In place of calculations or measurements, all entries below give a machine-learned model's estimate of what the named method would yield. Some random noise has been added.

Based on ML-estimated r2SCAN+rVV10, the relaxed work of adhesion for the Cr(110)/β-silicon nitride-structured Si$_{3}$N$_{4}$(10-10) stack with a sheet density of 9.1e14 fluorine atoms per cm² between the layers (remark: this method failed its lab check) is estimated at 0.9 J m⁻².
In the case of a layer of In(101) on a substrate of BaF$_{2}$(111) with fluorine at 0.43 monolayer coverage sandwiched between them (remark: this method failed a lab check: a work of adhesion's change between two substrates), the relaxed separation work from ML-estimated r2SCAN+rVV10 is 0.57 J m⁻².
Modelling the W(110)-on-V-terminated V$_{3}$Si(001) interface carrying 9.2e14 atoms/cm² of titanium (remark: not checked against measurements) with ML-estimated r²SCAN, one finds that the work of separation after relaxation is about 5.3 J m⁻².
The ML-estimated r²SCAN number for the interfacial work of separation (both surfaces relaxed, impurity retained by the one that binds it more strongly) of Bi(0001) bonded to B-terminated W$_{2}$B(001) with a sheet density of 8.9e14 hydrogen atoms per cm² in between (remark: not checked against measurements) is 0.3 J m⁻².
In the ML-estimated r²SCAN description of the Pd(111)/Hf-terminated SrHfO$_{3}$(101) stack with a sheet density of 9.0e14 oxygen atoms per cm² between the layers (remark: not checked against measurements), the relaxed work of separation is 0.7 J m⁻².
For the Cd(0001)/Al-terminated AlB$_{2}$(0001) junction incorporating 3/4 ML of hydrogen (remark: not checked against measurements), ML-estimated r²SCAN gives the relaxed work of adhesion as 0.44 J m⁻².
Turning to Al$_{3}$Sc(111) deposited over a sheet density of 1.3e15 fluorine atoms per cm² on WSi-terminated W$_{5}$Si$_{3}$(110) (remark: not checked against measurements), the ML-estimated r²SCAN relaxed adhesion energy (work per area to split the interface, minimized over which surface keeps the impurity) amounts to 0.73 J m⁻².
For a system consisting of an overlayer of K(110) on TaN-terminated tungsten carbide-structured TaN(10-11) with boron at an areal density of 8.9 nm^-2 at the buried interface (remark: this method has passed no lab check, and failed one on pairs that react), the ML-estimated r2SCAN+rVV10 work of separation after relaxation is 1.5 J m⁻².
The ML-estimated r²SCAN prediction for the work of separation (relaxed separated slabs minus the joined interface, per unit area, with the impurity on its preferred side) of the Na(110)-on-TaB(111) interface carrying fluorine at a coverage of 1.40 ML (remark: not checked against measurements) is 0.71 J m⁻².
The impurity-modified work of separation that ML-estimated r²SCAN assigns to the Mg(0001)/TiB(210) interface after the addition of oxygen impurities at 1.0e15 cm⁻² (remark: not checked against measurements) is 0.8 J m⁻².
Our ML-estimated r2SCAN+rVV10 estimate of the relaxed interfacial work of separation for the Pb(001)/N-terminated Ti$_{3}$AlN(001) interface with 1.55 ML of boron (remark: this method has passed no lab check, and failed one on pairs that react) is 1.4 J m⁻².
In ML-estimated r²SCAN, the interfacial work of separation associated with an interface holding 14.1 fluorine atoms per square nanometre between Al(001) and LiF(001) (remark: not checked against measurements) is 0.5 J m⁻².
Based on ML-estimated r²SCAN, the relaxed adhesion energy (work per area to split the interface, minimized over which surface keeps the impurity) for the interface between Au(001) and AlF$_{3}$(01-12) containing an amount of oxygen equivalent to 0.35 ML (remark: not checked against measurements) is estimated at 0.8 J m⁻².
The value we adopt for the ML-estimated r2SCAN+rVV10 relaxed work of separation (cost per unit area of detaching the film, with the impurity on the more favourable face) of the Ru(0001)/Si-terminated La$_{2}$SiO$_{5}$(010) interface after the addition of 1.6e14 oxygen atoms per square centimetre (remark: this method failed a lab check: a work of adhesion's change between two substrates) is 1.2 J m⁻².
